At the ML-r2SCAN+U and HSE06 level, ZnBe<sub>4</sub>O<sub>5</sub> in C2/m, #12 shows an ε<sub>∞</sub> of 3.1.

At the ML-r2SCAN level, CuIn<sub>5</sub>S<sub>8</sub> in C2, #5 shows an ε<sub>∞</sub> of 6.7.

According to ML-HSE06, on the structure from r2SCAN, MgFeYO4 in Imma has an ε<sub>∞</sub> of 3.8.

At the ML-r2SCAN level, Ba<sub>3</sub>Co<sub>2</sub>PdS<sub>5</sub> in P2<sub>1</sub>/m, #11 shows an ε<sub>∞</sub> of 8.

According to ML-r2SCAN, Ca<sub>2</sub>Ag<sub>2</sub>SeSF<sub>2</sub> in P4/nmm, #129 has a clamped-ion permittivity ε<sub>∞</sub> computed with the r2SCAN functional of 5.3.

According to ML-r2SCAN, HgSbSiO<sub>4</sub>(OH) in Pnma, #62 has a clamped-ion permittivity ε<sub>∞</sub> computed with the r2SCAN functional of 3.9.

At the ML-r2SCAN level, GaSn<sub>2</sub>TaO<sub>6</sub> in R3, #146 shows a clamped-ion permittivity ε<sub>∞</sub> computed with the r2SCAN functional of 4.8.

According to ML-HSE06, SrSeO4 in P21/c has an ε<sub>∞</sub> of 2.8.

At the ML-HSE06 level, In<sub>7</sub>RhSiO<sub>8</sub> in F-43m, #216 shows an ε<sub>∞</sub> of 6.1.

According to ML-B3LYP, Zn<sub>2</sub>SiS<sub>4</sub> in I-42m, #121 has an ε<sub>∞</sub> of 4.8.

According to ML-HSE06, MgMoInSe<sub>4</sub> in Imma, #74 has an ε<sub>∞</sub> of 7.6.

According to ML-HSE06, ordered BeTe<sub>0.5</sub>Se<sub>0.5</sub> in Pmc2<sub>1</sub>, #26 has an ε<sub>∞</sub> of 6.2.